Estimates for ideal, clean interfaces

compound  theory  remark  work of separation [J/m²]
trigonal CaI<sub>2</sub>(0001)/cubic BaF<sub>2</sub>(111) stack  ML-estimated r2SCAN+rVV10  -  0.25
Pm-3m TbHg(110) on Fd-3m ZrMo2(100)  ML-estimated r2SCAN+rVV10  -  3.12
tetragonal Sn(101)/hexagonal Pr(0001) stack  ML-estimated r2SCAN+rVV10  -  2.26
I4/mcm Pt3Ge(112) on I4/m Zr5Te4(100)  ML-estimated r2SCAN+rVV10  -  2.03
hexagonal Sm(0001)/cubic NbC(100) stack  ML-estimated r2SCAN+rVV10  -  2.65
P42/mnm MoO2(100) on C2/c Pd5B2(201)  ML-estimated r2SCAN+rVV10  -  1.46
L10 NbIr(100)/SnSe(010) (Cmcm) stack  ML-estimated r2SCAN+rVV10  this method failed a lab check: work of separation  2.45
orthorhombic Cr<sub>3</sub>C<sub>2</sub>(100)/cubic SrTiO<sub>3</sub>(100) stack  ML-estimated r2SCAN+rVV10  this method failed a lab check: work of separation  2.71